Estimated by a model fitted to DFT

monoclinic HfO$_{2}$ (P2$_{1}$/c, monoclinic), $\mathrm{Ca_{Hf}}$–$\mathrm{Cd_{Hf}}$ complex by ML-predicted HSE06 -> binding energy of the complex ($\mathrm{Ca_{Hf}}^{2-}$ + $\mathrm{Cd_{Hf}}^{2-}$ -> ($\mathrm{Ca_{Hf}}$–$\mathrm{Cd_{Hf}}$)$^{4-}$, isolated defects minus complex) -0.71 eV
θ-Al2O3 (C2/m), interstitial Be next to interstitial Mn by estimated HSE06 -> binding energy of the complex ($\mathrm{Be_{i}}^{2+}$ + $\mathrm{Mn_{i}}^{2+}$ -> ($\mathrm{Be_{i}}$–$\mathrm{Mn_{i}}$)$^{4+}$, isolated defects minus complex) -1.52 eV
4H-SiC (P63mc), Zn on Si's site next to interstitial O by ML-predicted HSE06 -> binding energy of the complex ($\mathrm{Zn_{Si}}^{2-}$ + $\mathrm{O_{i}}^{0}$ -> ($\mathrm{Zn_{Si}}$–$\mathrm{O_{i}}$)$^{2-}$, isolated defects minus complex) 0.13 eV
β-Ga$_{2}$O$_{3}$ (C2/m, monoclinic), $\mathrm{La_{Ga}}$–$\mathrm{N_{O}}$ complex by ML-estimated HSE06 -> binding energy of the complex (E$_{F}$ at the CBM, isolated defects minus complex) -0.33 eV
m-ZrO$_{2}$, $\mathrm{Ge_{Zr}}$–$\mathrm{Zn_{Zr}}$ complex by surrogate HSE06 -> binding energy of the complex ($\mathrm{Ge_{Zr}}^{+}$ + $\mathrm{Zn_{Zr}}^{+}$ -> ($\mathrm{Ge_{Zr}}$–$\mathrm{Zn_{Zr}}$)$^{2+}$, isolated defects minus complex) 0.39 eV
GaN (P6$_{3}$mc, hexagonal), Mn interstitial migration, wurtzite, q=+1 by ML-estimated r²SCAN -> migration barrier 1.16 eV
AlN (P6$_{3}$mc, hexagonal), Ti interstitial migration, wurtzite, q=+3 by estimated HSE06 -> migration barrier 2.17 eV
diamond cubic Si, $\mathrm{Fe_{i}}$–$\mathrm{H_{i}}$ complex by ML-predicted HSE06 -> binding energy of the complex ($\mathrm{Fe_{i}}^{0}$ + $\mathrm{H_{i}}^{+}$ -> ($\mathrm{Fe_{i}}$–$\mathrm{H_{i}}$)$^{+}$, isolated defects minus complex) 0.71 eV